Estimates from a network trained on simulations for known or invented materials (not first-principles results):

At the ML-r2SCAN with HSE06 band edges level, AlGaN2 (0001) covered by PdCoO2 (remark: this method failed a lab check) shows a p-SBH of 2.3 eV.

At the ML-r2SCAN with HSE06 band edges level, c-BN (001) covered by Ca5Au2 (remark: this method failed a lab check) shows a p-SBH of 2.7 eV.

According to ML-r2SCAN with HSE06 band edges, 3C-SiC (001) covered by CaSi2 (remark: this method failed a lab check) has a p-SBH of 1.9 eV.

According to ML-r2SCAN with HSE06 band edges, β-Ga2O3 (-201) covered by ZrW2 (remark: this method failed a lab check) has a p-SBH of 4.3 eV.